{"formula": "orthorhombic Al9Rh4Sc11(010)", "sg": "Cmmm", "xc": "ML-RPBE", "energy of hydrogen adsorption with the revised Perdew–Burke–Ernzerhof (RPBE) functional [eV]": -0.76}